Properties predicted by machine learning for possibly hypothetical materials (not simulated directly).

With ML-r²SCAN, we obtain for the (113) surface of Mg2Pd3 (P4/mmm) a work function φ of 4.2 eV.

With ML-r²SCAN+rVV10, we obtain for single-layer MoTe2/AuIn2(111) an unrelaxed work of separation W_sep of 0.5 J/m².

Calculations on Pt and Pd on each other's sites in Ca2PdPt (R3m) (charge: 0) with ML-r²SCAN+rVV10 yield a swap energy ΔE_swap for two nearby atoms of 0.0 eV.

With ML-r²SCAN+rVV10 with HSE06 band edges, we obtain for P63/mmc Pt2B(10-10) on P42/nmc ZrO2(001) (remark: this method failed a lab check) an electron injection barrier of 1.4 eV.

With ML-r²SCAN+rVV10, we obtain for Tl2TiSb2Te6 (Cm) a hole effective mass m_p* of 0.4 m_e.

With ML-HSE06, we obtain for glassy (Al2O3)0.299(MgO)0.364(SiO2)0.338 (remark: a learned potential made the glass) an estimated bandgap with tail states of 5.2 eV.

With ML-r²SCAN+D3, we obtain for glassy Ga6Si12Se82 (remark: a learned potential made the glass) a formation energy E_f of -0.2 eV per atom.

Calculations on Au7GaMo4O24Pt4(12-3) surface (P2_1/m, monoclinic) with ML-r²SCAN yield a γ_surf of 0.7 J/m².